Throughout this document, values are a machine-learned model's estimates of what the named functional would produce, not calculations or measurements. Some random noise has been added.

This section concerns nickel monoaluminide (110) on ε-TaN-type tantalum nitride (112̄0) with 9.6e14 Zr atoms per square centimetre trapped beneath the film (remark: not checked against measurements), whose relaxed separation work (lower of the values for leaving the impurity on the film or on the substrate) in ML-estimated DFT (r2SCAN) is 3.2 J/m2.
System: Sr on Ge's site next to interstitial Ti in diamond-cubic Ge (Fd-3m); functional: ML-estimated hybrid DFT (HSE06); binding energy of the complex (neutral pair from neutral constituents, energy cost of separating the pair): 2.13 eV.
Question: For one Pt atom in an interstitial position at the boundary between germanium (110) and a film of ScNi₂ (remark: an idealized interface), what is the best-site segregation energy in ML-estimated DFT (r2SCAN)? Answer: -3.0 eV.
Q: What is the ML-estimated DFT (r2SCAN) dopant segregation energy (positive if the dopant prefers the semiconductor interior to every interface site) for the Ti_i defect placed at the nickel monosilicide-on-germanium (110) interface (remark: an idealized interface)? A: -2.49 eV.
The ML-estimated hybrid DFT (HSE06) number for the E$_{b}$ (positive = bound) for neutral pair from neutral constituents of F incorporated on the Se sublattice adjacent to Nb at an interstitial site in 2H-tungsten(IV) selenide is about 2.8 eV.
For the B_i defect at the interface of Au₃Zn (relaxed from COD 1510522) on silicon (111) (remark: an idealized interface), the segregation energy (final minus initial energy as the dopant leaves the semiconductor interior for the best interface site) expected from ML-estimated DFT (r2SCAN) is about -2.1 eV.
Here the segregation energy per atom (most stable interface position minus a position inside the semiconductor) for one Nb atom in an interstitial position at the Ni₃Sn₄/silicon (111) interface (remark: an idealized interface) is given by ML-estimated DFT (r2SCAN) as about -1.6 eV.
We report the ML-estimated DFT (r2SCAN) work of adhesion (energy per area to part the interface into relaxed surfaces, leaving the impurity where the energy is lower) for the titanium nitride (001)-on-La-terminated lanthanum oxyorthosilicate (010) interface carrying Ti at a dose of 3.2e14 cm^-2 (remark: not checked against measurements) as about 1.7 J/m2.
The ML-estimated DFT (r2SCAN) data give the dopant segregation energy for one Mg atom in place of a host Si atom located at the SiGe₃ (001)/amorphous Tm₀.₇Al₀.₃O₀.₉₁N₀.₃₉ boundary (remark: an idealized interface; a learned potential made the glass) as -0.9 eV.
Based on ML-estimated DFT (r2SCAN), the relaxed separation work for the silver (111)/molybdenum monoboride (110) stack with Cl at 2.7 atoms per nm² between the layers (remark: not checked against measurements) is estimated at 0.9 J/m2.
The work of separation (relaxed separated slabs minus the joined interface, per unit area, with the impurity on its preferred side) that ML-estimated r2SCAN+rVV10 assigns to the rhodium (001)/bixbyite-type indium oxide (110) interface with 1.2e15 atoms/cm² of F (remark: this method failed a lab check: a work of adhesion's change between two substrates) is about 1.03 J/m2.
The work of adhesion (energy per area to part the interface into relaxed surfaces, leaving the impurity where the energy is lower) for titanium (0001) bonded to yttrium fluoride (001) with 0.50 ML of Mn in between (remark: this method failed a lab check: a work of adhesion's change between two substrates), according to ML-estimated r2SCAN+rVV10, is about 1.0 J/m2.
As for an interstitial hafnium atom neighboring an interstitial zirconium atom (Hf_i–Zr_i) in zinc-blende Si0.5Ge0.5 (F-43m, atomically ordered alloy), the complex binding energy (neutral pair from neutral constituents, energy released on pairing) with ML-estimated hybrid DFT (HSE06) comes out at about 1.5 eV.
